Surrogate-model predictions

[ML-predicted r2SCAN+rVV10] titanium dioxide (110) (P4₂/mnm)/lithium telluride (110) junction: work of separation = 0.95 J m⁻²
[ML-predicted r2SCAN+rVV10] Cmcm Hf3AlN(001) on Pm-3m BaZrO3(100) (remark: this method failed a lab check: work of separation): work of separation = 2.15 J m⁻²
[ML-predicted r2SCAN+rVV10] Pnnm PtGe2(010) on I-42d CuInS2(110) (remark: this method failed a lab check: work of separation): work of separation = 1.27 J m⁻²
[ML-predicted r2SCAN+rVV10] Pm-3m LuPd(100) on P4/mbm Nb3B2(100): work of separation = 3.52 J m⁻²